Estimates for ideal, clean interfaces

compound	theory	remark	ideal work of separation [J/m²]
hexagonal WN(0001)/triclinic HfZrO₄(101) [baddeleyite (-101)]	surrogate r2SCAN+rVV10	this method failed a lab check: work of separation	2.33
Pnma Cr3C2(001) on Pm-3m Ni3Si(100)	surrogate r2SCAN+rVV10	-	5.24
Cmcm Hf3AlN(021) on Pnma SnS(100)	surrogate r2SCAN+rVV10	this method failed a lab check: work of separation	2.13
cubic NdSe(100)/hexagonal NbAu₂(101̄0)	surrogate r2SCAN+rVV10	-	2.39
orthorhombic Ca₃VN₃(010)/trigonal Ba₅Nb₄O₁₅(0001)	surrogate r2SCAN+rVV10	-	1.02
orthorhombic Cu₂GeTe₃(010)/cubic ZnRh₂O₄(110)	surrogate r2SCAN+rVV10	this method failed a lab check: work of separation	1.42
Pmmn Cu3Al(001) on Fddd TiSi2(010)	surrogate r2SCAN+rVV10	-	2.69
P63/mcm Zr5Ge3(10-10) on I4/mmm MoSi2(001)	surrogate r2SCAN+rVV10	-	3.91
tetragonal Nb₅Se₄(100)/tetragonal CuInS₂(101)	surrogate r2SCAN+rVV10	this method failed a lab check: work of separation	0.64
cubic GaSb(110)/rhombohedral RbNdSe₂(101̄4)	surrogate r2SCAN+rVV10	-	0.39
orthorhombic Y₃Ge₅(010)/tetragonal Ba₂ZrO₄(110)	surrogate r2SCAN+rVV10	this method failed a lab check: work of separation	1.38
cubic GaSb(100)/hexagonal Na₃As(0001)	surrogate r2SCAN+rVV10	-	0.94
cubic YNi₂(100)/orthorhombic Y₄C₅(110)	surrogate r2SCAN+rVV10	-	2.55
orthorhombic Rb₂S₃(010)/tetragonal SrMoO₄(001)	surrogate r2SCAN+rVV10	-	0.49
tetragonal NbIr(101)/rhombohedral Bi₂Te₃(0001)	surrogate r2SCAN+rVV10	this method failed a lab check: work of separation	1.52
tetragonal CdSnAs₂(100)/orthorhombic RuAs₂(101)	surrogate r2SCAN+rVV10	-	1.4
cubic YZn(110)/cubic LiH(100)	surrogate r2SCAN+rVV10	this method failed a lab check: work of separation	0.7
Im-3m Fe(110) on P63/mmc LaSeF(10-10)	surrogate r2SCAN+rVV10	this method failed a lab check: work of separation	0.62
tetragonal W₂B(001)/cubic ZnS(110)	surrogate r2SCAN+rVV10	this method failed a lab check: work of separation	2.5
trigonal Sc₂C(0001)/tetragonal CuInSe₂(101)	surrogate r2SCAN+rVV10	this method failed a lab check: work of separation	2.45
orthorhombic Cs₂Se₃(010)/cubic Ge(100)	surrogate r2SCAN+rVV10	-	0.71
cubic LuNiSb(110)/rhombohedral RbLaS₂(101̄4)	surrogate r2SCAN+rVV10	-	0.86
orthorhombic SrV₂O₆(100)/monoclinic NdCuS₂(001)	surrogate r2SCAN+rVV10	-	0.73
hexagonal Ti(0001)/hexagonal PbI₂(0001) [4H polytype]	surrogate r2SCAN+rVV10	this method failed a lab check: work of separation	1.51